These calculated values have been blurred a little, so none is exact

Q: What does approximate HSE give for a nitrogen interstitial defect adjacent to titanium replacing silicon in 4H-carborundum in P6<sub>3</sub>mc (remark: Ti_Si–N_i can rearrange into a lower defect; N_i can rearrange into a lower defect)?
A: The E<sub>b</sub> (neutral defects, energy cost of separating the pair) is 1.47 eV.